| crystal | space group | case | theory | lattice thermal conductivity of a polycrystal with 100 nm grains [W/m-K] |
|---|---|---|---|---|
| SmZrO3 | Pnma | at 300 K | ML-r2SCAN+U | 2.81 |
| K4Fe2O5 | P21/c | at 300 K | ML-r2SCAN+U | 1.41 |
| tetragonal BaSnS2 | P-421m, no. 113 | at T = 300 K | ML-r2SCAN+rVV10 | 1.16 |
| tetragonal CsNaTe | P4/nmm, no. 129 | at T = 300 K | ML-r2SCAN+rVV10 | 1.06 |
| SrMnAsF | P4/nmm | at 300 K | ML-r²SCAN | 4.4 |
| cubic Mg4V6ON12 | I-43m, no. 217 | at T = 300 K | ML-r²SCAN | 10.3 |
| monoclinic Mg2SiF8 | C2/m, no. 12 | at T = 300 K | ML-r²SCAN | 5.8 |
| trigonal Ba2H3Br | P-3m1, no. 164 | at T = 300 K | ML-r²SCAN | 2.13 |
| cubic Cd2ZnWO6 | Fm-3m, no. 225 | at T = 300 K | ML-r²SCAN | 2.11 |
| monoclinic Be2Sn2Sb3P | C2, no. 5 | at T = 300 K | ML-r2SCAN+rVV10 | 6.4 |
| trigonal CdMnSe2 | P3m1, no. 156 | at T = 300 K | ML-r²SCAN | 2.99 |
| monoclinic BaPoO3 | P21, no. 4 | at T = 300 K | ML-r²SCAN | 0.87 |